Predictions of a model fitted to DFT for possibly hypothetical materials.

| Crystal | Symmetry | System | Theory | Remark | Result |
|---|---|---|---|---|---|
| Ba₄Pu₃Si₃W₂O₂₄ | P1 | single Si ↔ Pu site swap, charge: 0 | ML-r2SCAN | - | antisite pair formation energy (nearby sites) 2.50 eV |
| ZnSnAsP | I2₁2₁2₁ | Co_{Sn}, in the growth that favours it most | ML-r2SCAN+rVV10 with HSE06 band edges | further charges may be stable | ΔHf (EF = E_VBM + Eg/2) 1.93 eV |
| Rb₂BaNpO₅ | Immm | - | ML-r2SCAN | - | electronic part of the relative permittivity at the r²SCAN level 3.66 |
| melt-quenched amorphous Al₀.₃₆Si₀.₃₅Ge₀.₁₉B₀.₁O₁.₇₇ | - | - | ML-r2SCAN with HSE06's shift | a learned potential made the glass; this method failed a lab check | predicted Tauc gap 5.41 eV |